# Machine-learning estimates for possibly hypothetical materials (not calculations)

ML-r2SCAN run on Li₂ThP₂ (P3̄m1), (0001) facet finished: surface energy = 0.4 J/m²
ML-r2SCAN+rVV10 run on Hf₃Ti₉Mn₂Se₃S₁₈ (Cmmm), (151) facet finished: surface energy = 0.8 J/m²
ML-r2SCAN run on LiPd₂P (Fm3̄m), (110) facet finished: surface energy = 0.8 J/m²
ML-r2SCAN run on hexagonal Y₃Ge₅ (P6̄2c), (101̄0) facet finished: surface energy = 0.9 J/m²
ML-LDA run on La₃Zr₉N₁₀ (P6/mmm), (101̄3) facet finished: surface energy = 1.9 J/m²
ML-r2SCAN run on TiMnSnAl (F4̄3m), (100) facet finished: surface energy = 1.1 J/m²
ML-r2SCAN run on LaPSe (P2₁/m), (111) facet finished: surface energy = 0.6 J/m²
ML-r2SCAN run on NaFeO₂ (I4̄2d), (102) facet finished: surface energy = 1.1 J/m²
ML-PBEsol run on MoPt₃Si₄ (Pnma), (210) facet finished: surface energy = 2.0 J/m²
ML-r2SCAN run on Ho2Co3Al (R-3m), (01-15) surface finished: surface energy = 1.6 J/m²
ML-r2SCAN run on PdMn₂O₄ (Imma), (011) facet finished: surface energy = 1.1 J/m²
ML-r2SCAN run on IrSbS (P2₁3), (110) facet finished: surface energy = 1.6 J/m²
ML-r2SCAN run on La₄InCu₂Si₃HCl (R3m), (0001) facet finished: surface energy = 0.4 J/m²
ML-r2SCAN run on CaNd₂Fe₃C₆ (R3), (0001) facet finished: surface energy = 1.5 J/m²
ML-r2SCAN run on CaSb₂O₆ (Pnma), (101) facet finished: surface energy = 1.3 J/m²
ML-r2SCAN run on Ba₃Ge₄Si₂ (P31m), (202̄1) facet finished: surface energy = 0.6 J/m²